Approximate values from a learned model for materials that may not exist

We ran ML-r²SCAN+rVV10 on silicon boron aluminum lithium oxide glass (Si0.69B0.15Al0.09Li0.07O1.775) (remark: a learned potential made the glass) and found that its mass density ρ_m is 2.20 g cm⁻³.
When Si31.2Hf6.9O33.4N28.5 glass is calculated with ML-r²SCAN+rVV10 (remark: a learned potential made the glass), the mass density ρ_m is 4.01 g cm⁻³.
When amorphous Hf36Bi33Sc31 oxide is calculated with ML-r²SCAN+rVV10 (remark: a learned potential made the glass), the mass density ρ_m is 7.79 g cm⁻³.
When amorphous Al60W31Hf9 oxide is calculated with ML-r²SCAN+rVV10 (remark: a learned potential made the glass), the mass density ρ_m is 5.07 g cm⁻³.
We ran ML-r²SCAN+rVV10 on tantalum silicon oxide glass (Ta0.52Si0.48O2.26) (remark: a learned potential made the glass) and found that its mass density ρ_m is 5.01 g cm⁻³.
We ran ML-r²SCAN+rVV10 on Se-Ge-Sb glass (16 at.% Ge and 6 at.% Sb, balance Se) (remark: a learned potential made the glass) and found that its mass density ρ_m is 4.33 g cm⁻³.
We ran ML-r²SCAN+rVV10 on S-Se-Sb glass (22 at.% Se and 21 at.% Sb, balance S) (remark: a learned potential made the glass) and found that its mass density ρ_m is 3.63 g cm⁻³.
We ran ML-r²SCAN+rVV10 on yttrium strontium oxide glass (Y0.68Sr0.32O1.34) (remark: a learned potential made the glass) and found that its mass density ρ_m is 4.80 g cm⁻³.
We ran ML-r²SCAN+rVV10 on Te-As-Se glass (31 at.% As and 26 at.% Se, balance Te) (remark: a learned potential made the glass) and found that its mass density ρ_m is 5.10 g cm⁻³.
We ran ML-r²SCAN+rVV10 on amorphous In39Sn28Mg22Al11 oxide (remark: a learned potential made the glass) and found that its mass density ρ_m is 5.84 g cm⁻³.
We ran ML-r²SCAN+rVV10 on amorphous In44Bi16Se22Te18 (remark: a learned potential made the glass) and found that its mass density ρ_m is 6.40 g cm⁻³.
We ran ML-DFT-r2SCAN on amorphous Co80P12Pt8 (remark: a learned potential made the glass) and found that its mass density ρ_m is 9.59 g cm⁻³.